RbMnIBr6 (P1) by ML-r2SCAN+rVV10 shifted to the HSE06 gap => direct absorption at 589 nm 19.0 per μm
Ba2AlOsO6 (Fm-3m) by ML-r2SCAN shifted to the HSE06 gap => direct absorption at 589 nm 0.0 per μm
tetragonal Al3 Cs2 (#139) by ML-r2SCAN shifted to the HSE06 gap => direct absorption at 589 nm 51.0 per μm
monoclinic C2H2Cu3Cl2N3 (#13) by ML-r2SCAN+rVV10 shifted to the HSE06 gap => direct absorption at 589 nm 0.0 per μm
orthorhombic O5 Ru1 Sb1 V1 (#19) by ML-r2SCAN+U shifted to the HSE06 gap => direct absorption at 589 nm 14.1 per μm
orthorhombic O7 Sn2 Sr3 (#65) by ML-r2SCAN+rVV10 shifted to the HSE06 gap => direct absorption at 589 nm 0.0 per μm
triclinic C2H14CuF8Br2O4Hf2 (#2) by ML-r2SCAN+U+rVV10 shifted to the HSE06 gap => direct absorption at 589 nm 0.0 per μm
BaScCuSe3 (Cmcm) by ML-r2SCAN+rVV10 shifted to the HSE06 gap => direct absorption at 589 nm 0.7 per μm